Machine-learning estimates, not calculations

estimated r2SCAN+rVV10 gives I4/mmm In(001) on Pmn21 Cu3PSe4(110) (remark: this method failed a lab check: work of separation) a work of separation of 0.5 J/m².
estimated r2SCAN+rVV10 predicts that a tetragonal Na2HgO2 (001)/cubic InSb (100) junction has a work of separation of 0.49 J/m².
estimated r2SCAN+rVV10 gives a P-Ti3AlC (111)/tetragonal MoO2 (100) junction a work of separation of 3.87 J/m².
estimated r2SCAN+rVV10 gives an orthorhombic antiperovskite Ba3GeO (010)/defect chalcopyrite ZnAl2Se4 (100) junction a work of separation of 0.84 J/m².